A fitted model's guesses (not calculations).

Crystal & Symmetry & Functional & Remark & R2SCAN gap with the coupling [eV] \\
\hline
C$_{20}$H$_{18}$ & C2, no. 5 & ML-r2SCAN + spin-orbit coupling & - & 3.32 \\
I$_{3}$InTl$_{2}$ & Immm, no. 71 & ML-r2SCAN + spin-orbit coupling & - & 1.62 \\
Tl2Ba3Br8 & C2/m & ML-r2SCAN + spin-orbit coupling & - & 4.07 \\
Li$_{2}$O$_{16}$W$_{5}$ & C2/c, no. 15 & ML-r2SCAN + spin-orbit coupling & - & 2.67 \\
IMnSb & C2/m, no. 12 & ML-r2SCAN + spin-orbit coupling & - & 0.83 \\
Tl16H14I2OSe & P21 & ML-r2SCAN + spin-orbit coupling & - & 1.39 \\
Cl$_{2}$HK$_{3}$MnO$_{6}$S$_{2}$ & Cmc2$_{1}$, no. 36 & ML-r2SCAN + spin-orbit coupling & - & 4.34 \\
Ca$_{2}$F$_{6}$Zn & Pbca, no. 61 & ML-r2SCAN + spin-orbit coupling & - & 6.24 \\
At$_{6}$K$_{6}$Na$_{6}$Nb$_{2}$O$_{7}$ & P2$_{1}$/m, no. 11 & ML-r2SCAN + spin-orbit coupling & - & 1.62 \\
BaCa$_{2}$Te$_{4}$Zn & Cmcm, no. 63 & ML-r2SCAN + spin-orbit coupling & - & 1.32 \\
SiAsPS6 & Cc & ML-r2SCAN + spin-orbit coupling & - & 2.15 \\
Cs6BaF8 & Fm-3m & ML-r2SCAN + spin-orbit coupling & - & 5.93 \\
INpS$_{2}$ & Pmmn, no. 59 & ML-r2SCAN + spin-orbit coupling & - & 0.40 \\
C$_{16}$H$_{14}$N$_{2}$BaS & P2$_{1}$, no. 4 & ML-r2SCAN + spin-orbit coupling & - & 2.84 \\
BLa$_{3}$S$_{9}$Te & P6$_{3}$, no. 173 & ML-r2SCAN + spin-orbit coupling & - & 1.79 \\
MnO$_{13}$P$_{2}$Tc$_{2}$ & R3, no. 146 & ML-r2SCAN + spin-orbit coupling & - & 0.94 \\
NdGaSeO6 & P312 & ML-r2SCAN + spin-orbit coupling & 4f levels left out & 3.34 \\
BiO$_{13}$Pb$_{4}$Sb$_{3}$ & R3m, no. 160 & ML-r2SCAN + spin-orbit coupling & - & 1.72 \\
C$_{16}$H$_{40}$Br$_{6}$Sr$_{4}$O$_{5}$ & I-4, no. 82 & ML-r2SCAN + spin-orbit coupling & - & 5.11 \\
Be$_{3}$Mg$_{4}$N$_{6}$Ti & P2$_{1}$/c, no. 14 & ML-r2SCAN + spin-orbit coupling & - & 2.49 \\
Ag$_{2}$SSe$_{2}$Sn & Cmc2$_{1}$, no. 36 & ML-r2SCAN + spin-orbit coupling & - & 0.23 \\
Ba$_{3}$O$_{6}$Tm$_{2}$ & P42$_{1}$2, no. 90 & ML-r2SCAN + spin-orbit coupling & 4f levels left out & 3.42 \\
NaLuW2O8 & I-4 & ML-r2SCAN + spin-orbit coupling & - & 4.12 \\
CsGe & I4$_{1}$/acd, no. 142 & ML-r2SCAN + spin-orbit coupling & - & 1.30 \\